Properties predicted by machine learning for possibly hypothetical materials (not first-principles results).

Compound	Space group	Method	Phonon-limited resistivity at 300 K [μΩ cm]
GaSnBiTe	C2/m	ML-r2SCAN meta-GGA	63
Y<sub>6</sub>Hf<sub>3</sub>Fe<sub>2</sub>Au<sub>2</sub>O<sub>3</sub>	Pmmn	ML-r2SCAN meta-GGA	95
FeZn	Pm-3m	ML-r2SCAN meta-GGA	10
NiAg<sub>7</sub>P<sub>2</sub>Ir<sub>4</sub>	I-43m	ML-r2SCAN meta-GGA	35
Pd27Ru24PtRh2	Immm	ML-DFT (PBEsol)	28
LaSm<sub>7</sub>Sn<sub>8</sub>Au<sub>8</sub>	Pnma	ML-r2SCAN meta-GGA	83
In<sub>2</sub>GaNiRu	Immm	ML-r2SCAN meta-GGA	18
Co2Ga5	P63/mmc	ML-PBEsol + spin-orbit coupling	44
Nb<sub>3</sub>Sb	P4<sub>2</sub>/n	ML-DFT (PBEsol)	160
Y<sub>15</sub>Zr<sub>6</sub>AgC<sub>7</sub>	Pma2	ML-r2SCAN meta-GGA	166
orthorhombic CeFe2BeB5	Imm2, no. 44	ML-r2SCAN meta-GGA	42
Mo<sub>8</sub>Cd<sub>3</sub>C<sub>7</sub>	P-6m2	ML-r2SCAN meta-GGA	33
Cu3Pt2	P4/mbm	ML-PBEsol + spin-orbit coupling	6
LaIn<sub>8</sub>	I4/mmm	ML-PBEsol + spin-orbit coupling	37
TaCu4P3	I4/mmm	ML-r2SCAN meta-GGA	33
Y<sub>3</sub>ZrAu<sub>4</sub>S<sub>2</sub>	P3m1	ML-r2SCAN meta-GGA	78